# Neural-network predictions (not calculations)

Formula  Theory  Remark  Schottky barrier Φ$_n$ [eV]
monolayer PdS2 on W(110)  ML-r2SCAN+rVV10 with HSE06 band edges  this method failed a lab check  1.11